Estimates, from a fitted model

"CuIr2Te3.8S0.2","ML-estimated Debye temperature θ_D","192 K"
"CrGdAs₃","ML-estimated Debye temperature θ_D","423 K"
"Ba₀.₉₂Ni₄Sb₇.₄Ge₄.₆","ML-estimated Debye temperature θ_D","287 K"
"CoRb₆Se₄","ML-estimated Debye temperature θ_D","140 K"
"Ir₀.₈₄₆Cr₀.₀₅₄Sb₀.₈₄Se","ML-estimated Debye temperature θ_D","308 K"
"Ni₀.₂Mn₀.₈","ML-estimated Debye temperature θ_D","420 K"
"CuSbAu2","ML-estimated Debye temperature θ_D","155 K"
"Rb3Mo2As5","ML-estimated Debye temperature θ_D","149 K"